These calculated values have been blurred a little, so none is exact

[approximate DFT-HSE06] zinc blende gallium arsenide, Cu-S pair (CuGa–SAs): acceptor level (0/−1) above Ev = 0.31 eV
[approximate DFT-HSE06] wurtzite aluminum nitride, Ge atom occupying an Al lattice site (GeAl): transition level (+1/−1) above Ev = 4.75 eV
[approximate DFT-HSE06] monoclinic HfO2 in P21/c, C on O's site next to Nb on Hf's site: triple donor level (+3/+2) above Ev = 2.09 eV
[approximate DFT-HSE06] diamond cubic silicon, Se-vacancy complex (SeSi–VSi) (remark: at or just beyond a band edge in HSE06): double donor level (+2/+1) above Ev = -0.3 eV
[approximate DFT-HSE06] monoclinic zirconia in P21/c, Nb-Si pair (NbZr–SiZr) (remark: some electrons of Nb_Zr–Si_Zr(-2) may be the host's own): triple acceptor level (−2/−3) above Ev = 5.07 eV
[approximate DFT-HSE06] wurtzite gallium nitride, S-vacancy pair (SN–VGa) (remark: S_N–v_Ga can rearrange into a lower defect): double acceptor level (−1/−2) above Ev = 1.22 eV
[approximate DFT-HSE06] alpha-quartz silica in P3221, Al-C pair (AlSi–CO) (remark: Al_Si–C_O(-1) is lower with its parts further apart; Al_Si–C_O(-3) has rearranged away from the named sites; Al_Si–C_O(-3) may not be converged): transition level (−1/−3) above Ev = 5.55 eV
[approximate DFT-HSE06] α-germanium, vacancy-F pair (Vac_Ge–F_i): triple acceptor level (−2/−3) above Ev = 0.45 eV
[approximate DFT-HSE06] HfZrO4 in Pc, La on Hf's site next to Y on Hf's site, an ordered alloy: transition level (0/−2) above Ev = 1.45 eV
[approximate DFT-HSE06] β-Ga2O3 in C2/m, N on O's site next to a vacancy of Ga (remark: N_O–v_Ga can rearrange into a lower defect): transition level (+4/+3) above Ev = 1.62 eV
[approximate DFT-HSE06] 4H-silicon carbide, B-P pair (BC–PC): donor level (+1/0) above Ev = 0.54 eV